Within ML-DFT (r2SCAN), Zr5Ti12In6N5 (Fd-3m) is found to have an elastic anisotropy index Aᵁ of 0.061.
CsCl-type DyZn was studied in ML-DFT (r2SCAN), where its elastic anisotropy index Aᵁ equals 0.66.